Estimates, from a fitted model

compound | ML-estimated thermal conductivity [W/(m K)]
Sr2EuAs2 [P63/mmc] = 2.06
Ag1.5P0.1Se1.5 = 0.338
GeRuO4 = 12.3
NiZr2O4 = 3.59
SrEr0.05Sc1.95S4 = 2.26
Ti0.4Fe2.9Ge0.6Te2 = 2.44
Rb4Ti5O12 = 2.15
TeS2 = 1.79